These calculated values have been blurred a little, so none is exact.

The approximate DFT (r2SCAN) result for the migration barrier (along [0 0 1]) of vanadium migration by the interstitial mechanism in SnO2 (P42/mnm, rutile, charge +3, unpaired electrons: 2) is about 1.27 eV.
As for La diffusing interstitially in polar orthorhombic hafnia (triply positive) (remark: In r2SCAN a form with the displaced host atom further from the guest, or the host further rearranged, lies up to 0.3 eV below the lowest compact form; The r2SCAN search in 96 sites also met a path whose top is at only about 2.9 eV), the migration barrier (along [0 0 1]) with approximate DFT (r2SCAN) comes out at 3.0 eV.
The approximate DFT (r2SCAN) functional places the migration barrier (in all three dimensions) for Pt diffusing interstitially in diamond-cubic silicon (net charge 0) at 0.07 eV.
According to approximate hybrid DFT (HSE06), the migration barrier (in all three dimensions) for vacancy-assisted diffusion of substitutional F on O sites in zircon-type ZrSiO$_{4}$ (triply positive) (remark: The r2SCAN search in 324 sites also met a path whose top is at only about 2.3 eV) equals 3.7 eV.
Approximate DFT (r2SCAN) migration barrier (along [0 1 1]) for vanadium migration by the vacancy mechanism in TiSi2 (Fddd, C54, on Ti's site, paired with a vacancy of Ti): about 4.1 eV.
For Li migration by the interstitial mechanism in LaAlO3 (R-3c, rhombohedral, charge +1), approximate hybrid DFT (HSE06) gives the migration barrier (in all three dimensions) as 1.04 eV.
When vanadium migration by the vacancy mechanism in Ta (Im-3m, bcc, on Ta's site, paired with a vacancy of Ta) is treated with approximate DFT (r2SCAN), the migration barrier (in all three dimensions) is about 0.8 eV.
For a system consisting of Ge diffusing interstitially in hexagonal lanthana (net charge +4) (remark: The lowest form's or the saddle's largest moves, in the smaller cell and then in HSE06, add up to over 0.8 Å, so HSE06's value is less sure), the approximate hybrid DFT (HSE06) migration barrier (within the (0 0 1) plane) is 1.6 eV.
With approximate DFT (r2SCAN), the migration barrier (in all three dimensions) for B migration by the interstitial mechanism in AlAs (F-43m, zinc-blende, charge +1) is 0.6 eV.
This section concerns Cr diffusing interstitially in bulk 2H-tungsten diselenide (singly positive, unpaired electrons: 5), whose migration barrier (within the (0 0 1) plane) in approximate hybrid DFT (HSE06) is about 0.5 eV.
The predicted migration barrier (in all three dimensions) for Mn diffusing interstitially in tetragonal STO (triply positive, unpaired electrons: 4), using approximate DFT (r2SCAN), is 1.4 eV.
